Properties predicted by machine learning for known or invented materials.

| Formula | Space group | Theory | Hole mass [m_e] |
|---|---|---|---|
| MoH5NaO6V2 | P2_1/c | ML-r2SCAN+rVV10 | 10 |
| Ca2Te3 | P-1 | ML-r2SCAN+rVV10 | 0.7 |
| K3USn2Se6 | C2/m | ML-r2SCAN+rVV10 | 1.0 |
| Pb2As3O6Cl | Pnma | ML-r2SCAN+rVV10 | 3.0 |